Machine-learning estimates for materials that may not exist:

formula  functional  remark  reversible work of separation per unit interface area [J/m^2]
TiCl2 bilayer  ML-r2SCAN+rVV10  this method failed a lab check  0.198
MgTl2Se4 bilayer  ML-r2SCAN+rVV10  this method failed a lab check  0.275
HfGeTe4 bilayer  ML-r2SCAN+rVV10  this method failed a lab check  0.345
bilayer (BrO)2SO4  ML-r2SCAN+rVV10  this method failed a lab check  0.209
MgMoTeO6 bilayer  ML-r2SCAN+rVV10  this method failed a lab check  0.513
PbO bilayer  ML-r2SCAN+rVV10  this method failed a lab check  0.352
bilayer ZrNI  ML-r2SCAN+rVV10  this method failed a lab check  0.261
RhBr3 bilayer  ML-r2SCAN+rVV10  this method failed a lab check  0.227
TaMnTe3 bilayer  ML-r2SCAN+rVV10  this method failed a lab check  0.327
LuOBr bilayer  ML-r2SCAN+rVV10  this method failed a lab check  0.272
bilayer CoMnTe4  ML-r2SCAN+rVV10  this method failed a lab check  0.510
YPS4 bilayer  ML-r2SCAN+rVV10  this method failed a lab check  0.217
CrTaS4 bilayer  ML-r2SCAN+rVV10  this method failed a lab check  0.322
Si2Te bilayer  ML-r2SCAN+rVV10  this method failed a lab check  0.312
Cr(OH)2 bilayer  ML-r2SCAN+rVV10  this method failed a lab check  0.701
CaAsSe3 bilayer  ML-r2SCAN+rVV10  this method failed a lab check  0.248
AlOBr bilayer  ML-r2SCAN+rVV10  this method failed a lab check  0.224
Pb3Bi2Te6 bilayer  ML-r2SCAN+rVV10  this method failed a lab check  0.316
Pd5InI2 bilayer  ML-r2SCAN+rVV10  this method failed a lab check  0.408
bilayer VPS4  ML-r2SCAN+rVV10  this method failed a lab check  0.246
AgSnSO3F3 bilayer  ML-r2SCAN+rVV10  this method failed a lab check  0.333
bilayer ScCu2S4  ML-r2SCAN+rVV10  this method failed a lab check  0.381
bilayer Sr2CoO2I2  ML-r2SCAN+rVV10  this method failed a lab check  0.281